Machine-learning estimates, not calculations

formula & theory & remark & result \\
\hline
cubic Ir (110) on orthorhombic ZrGe2 (001) & surrogate r2SCAN+rVV10 & - & interface separation energy 4.45 J m⁻² \\
cubic YH2 (111) on cubic CoGa (110) & surrogate r2SCAN+rVV10 & - & interface separation energy 2.03 J m⁻² \\
orthorhombic Na2PtO2 (011) on rhombohedral LaAlO3 (10-14) & surrogate r2SCAN+rVV10 & - & interface separation energy 0.76 J m⁻² \\
cubic BP (111)A on hexagonal GaN (0001)B & surrogate r2SCAN+rVV10 & - & interface separation energy 5.2 J m⁻² \\
fcc Co (100) on orthorhombic Mo2C (111) & surrogate r2SCAN+rVV10 & - & interface separation energy 4.19 J m⁻² \\
Ag(001) on ZnTiO3(10−14) (ilmenite structure) & surrogate r2SCAN+rVV10 & this method failed a lab check: a work of adhesion's change between two substrates & work of interfacial separation per unit area 0.82 J m⁻² \\
hexagonal Mg (10-10) on cubic YMg (110) & surrogate r2SCAN+rVV10 & - & interface separation energy 1.71 J m⁻² \\
fcc Pb (100) on hexagonal PdTe (10-10) & surrogate r2SCAN+rVV10 & - & interface separation energy 0.88 J m⁻² \\
Fm-3m LaTe(100) on R-3m NaTmS2(10-14) & surrogate r2SCAN+rVV10 & this method failed a lab check: work of separation & interface separation energy 0.94 J m⁻² \\
tetragonal Sn (101) on hcp Tl (10-11) & surrogate r2SCAN+rVV10 & - & interface separation energy 0.96 J m⁻² \\
P6/mmm NbAu2(10-10) on Fd-3m LaMg2(111) & surrogate r2SCAN+rVV10 & - & interface separation energy 2.9 J m⁻² \\
Sr (001) on a TiSi2 (010) (C54 structure) substrate & surrogate r2SCAN+rVV10 & this method has passed no lab check, and failed one on pairs that react & work of interfacial separation per unit area 1.83 J m⁻² \\
AgMg (110) on a B-terminated Mo2B (001) (CuAl2 type) substrate & surrogate r2SCAN+rVV10 & this method has passed no lab check, and failed one on pairs that react & work of interfacial separation per unit area 2.67 J m⁻² \\
rhombohedral La4Ti3O12 (01-12) on cubic KBr (100) & surrogate r2SCAN+rVV10 & - & interface separation energy 0.56 J m⁻² \\
delafossite CuCrO2 (1-102) on trigonal Te (10-10) & surrogate r2SCAN+rVV10 & - & interface separation energy 0.58 J m⁻² \\
Pm-3m TbHg(110) on P-6m2 MoP(10-11) & surrogate r2SCAN+rVV10 & - & interface separation energy 3 J m⁻² \\
Fm-3m ZrN(100) on P41212 Ti5Si4(001) & surrogate r2SCAN+rVV10 & - & interface separation energy 2.91 J m⁻² \\
Pnnm NiSb2(010) on Pbcm CaNb2O4(010) & surrogate r2SCAN+rVV10 & this method failed a lab check: work of separation & interface separation energy 1.29 J m⁻² \\
antifluorite Mg2Si (110) on cubic NaCl (110) & surrogate r2SCAN+rVV10 & - & interface separation energy 0.42 J m⁻² \\
P4/nmm HfSiS(001) on Im-3m Li(111) & surrogate r2SCAN+rVV10 & - & interface separation energy 1.12 J m⁻² \\
rhombohedral MoS2 (0001) on trigonal BaMg2P2 (0001) & surrogate r2SCAN+rVV10 & - & interface separation energy 0.43 J m⁻² \\
MoSi2-type TaNi2 (001) on cubic Co2MnSi (110) & surrogate r2SCAN+rVV10 & - & interface separation energy 4.26 J m⁻² \\
I4/mmm Sr3Ti2O7(001) on P-4m2 AlInP2(112) [zincblende (110)] & surrogate r2SCAN+rVV10 & - & interface separation energy 0.81 J m⁻² \\
tetragonal CuGaSe2 (101) on perovskite LaLuO3 (001) & surrogate r2SCAN+rVV10 & - & interface separation energy 1.24 J m⁻² \\
hexagonal La (0001) on MoSi2-type TaNi2 (001) & surrogate r2SCAN+rVV10 & - & interface separation energy 3.57 J m⁻² \\
tetragonal TiAl (101) on cubic LaZn (110) & surrogate r2SCAN+rVV10 & - & interface separation energy 2.4 J m⁻² \\
Ta (110) on a NiSi (210) (MnP type) substrate & surrogate r2SCAN+rVV10 & this method has passed no lab check, and failed one on pairs that react & work of interfacial separation per unit area 4.24 J m⁻² \\
fcc Au (111) on antiperovskite Ti3AlN (111) & surrogate r2SCAN+rVV10 & - & interface separation energy 3.89 J m⁻² \\
hcp Os (0001) on cubic ScB12 (110) & surrogate r2SCAN+rVV10 & - & interface separation energy 4.86 J m⁻² \\
β-Mo2N (001) on cubic CsPbF3 (100) & surrogate r2SCAN+rVV10 & this method failed a lab check: work of separation & interface separation energy 1.01 J m⁻² \\
Pt3Sn (111) on a Sn-terminated Ti2SnC (0001) (211 MAX type) substrate & surrogate r2SCAN+rVV10 & this method has passed no lab check, and failed one on pairs that react & work of interfacial separation per unit area 2.55 J m⁻² \\
rhombohedral Sb2Te2Se (0001) on rhombohedral B (10-11) & surrogate r2SCAN+rVV10 & - & interface separation energy 1.7 J m⁻² \\